SrHf0.75Sn0.25O3/CaZrO3 heterojunction on a (001) BaZr0.75Sn0.25O3 substrate
functional: an ML model of a dielectric-dependent hybrid + SOC
remark: this method failed a lab check
conduction band lineup (CaZrO3 measured from SrHf0.75Sn0.25O3): -0.45 eV

Li4SnO4 [Cmcm, no. 63], Mn_Li center
functional: ML-r2SCAN with HSE06 band edges
remark: further charges may be stable
ε(−/0) − Ev: 4.45 eV

InAlP (81.25% In)/Hg0.25Cd0.75S0.8125Te0.1875 heterojunction on a (110) InP substrate
functional: ML-HSE06 + SOC
remark: this method failed a lab check
valence band lineup (In0.8125Al0.1875P measured from Hg0.25Cd0.75S0.8125Te0.1875): 0.14 eV

MgGa2GeP4 [I-4], (121) surface
functional: ML-DFT-PBEsol
surface energy: 0.90 J/m2

Ba3Ga2O6 [I4132]
functional: an ML model of a calculation of effective masses (r2SCAN on HSE06's structure, without spin-orbit coupling)
average effective mass of holes: 6.4 mₑ

Sr2SnS4 [Pbcm]
functional: ML-DFT-r2SCAN
remark: without LO-TO splitting
maximum zone-center phonon frequency (no LO-TO splitting): 371 cm^-1

Al alloyed with Nb (T = 450 K)
functional: ML-DFT-r2SCAN
Gibbs energy of GB segregation: -0.39 eV

amorphous 75.3SiO2-17.2ZrO2-7.5Al2O3 (mol%)
functional: ML-r2SCAN+rVV10
remark: a learned potential made the glass
material density: 2.72 g/cm³

NiTe(SiO3)2 [R-3, no. 148], (0001) surface
functional: ML-r2SCAN+U
ionization potential (IP): 5.18 eV

amorphous Ti58Si25Ba17 oxide
functional: ML-r2SCAN+rVV10
remark: a learned potential made the glass
material density: 3.81 g/cm³

ordered Cs0.5Li0.5EuO2 [Cmcm, no. 63]
functional: ML-r2SCAN+rVV10
enthalpy of formation: -2.67 eV atom⁻¹

β-(Al0.75Ga0.25)2O3/β-(Al0.75In0.25)2O3 heterojunction on a (010) β-Al0.25Ga1.75O3 substrate
functional: an ML model of a dielectric-dependent hybrid + SOC
remark: this method failed a lab check
conduction band lineup (β-Al1.5In0.5O3 measured from β-Al1.5Ga0.5O3): -0.73 eV

cubic LaS(100) grown on tetragonal SnF4(001)
functional: ML-r2SCAN+rVV10
remark: this method failed a lab check
work of separation: 2.70 J/m2

ordered Ba0.5Ca0.5ZnF4 [I-4, no. 82]
functional: ML-DFT-r2SCAN
bulk modulus K: 68 GPa

WCu3As4 [Cm]
functional: ML-r2SCAN+rVV10
ωp: 3.24 eV

Co(LuC4Ru4)2·2H2O [C2]
functional: ML-DFT-HSE06
predicted E_gap: 0.00 eV

Pt2RuRh [P4/mmm, no. 123]
functional: ML-DFT-r2SCAN
bulk modulus K: 287 GPa

ThHf3N [Pmn21, no. 31]
functional: ML-DFT-r2SCAN
predicted E_gap: 0.00 eV

orthorhombic Rh2S3(100)/cubic Ag2MoO4(111) stack, fit 2
functional: ML-r2SCAN+rVV10 with HSE06 band edges
valence band lineup (Rh2S3 measured from Ag2MoO4): 0.92 eV

InAsP (25% P)/Al0.75Ga0.25As0.0625Sb0.9375 heterojunction on a (001) InAs substrate
functional: ML-HSE06 + SOC
remark: this method failed a lab check
conduction band lineup (Al0.75Ga0.25As0.0625Sb0.9375 measured from InAs0.75P0.25): 1.26 eV

SrBi2O4 [C2/m, no. 12], Pb_Bi center
functional: ML-DFT-HSE06
remark: further charges may be stable
ε(−/0) − Ev: 1.03 eV

SiGe (96.875% Ge)/Si0.78125Ge0.1875Sn0.03125 heterojunction on a (110) Zn0.4375Cd0.5625Se substrate
functional: ML-HSE06 + SOC
remark: this method failed a lab check
conduction band lineup (Si0.78125Ge0.1875Sn0.03125 measured from Si0.03125Ge0.96875): -0.03 eV

ordered Sr2ZrSn0.5Ge0.5O6 [P1, no. 1]
functional: ML-DFT-r2SCAN
electron band mass: 0.58 mₑ

Y3Zn10AgGeRu2 [Cm, no. 8]
functional: ML-DFT-r2SCAN
remark: without LO-TO splitting
maximum zone-center phonon frequency (no LO-TO splitting): 265 cm^-1